ML estimates for materials that may not exist:

Calculations on AgCuAl₂S₄ (space group I4̄2m, No. 121) with ML-r²SCAN yield a strongest infrared line's intensity of 1577 km/mol.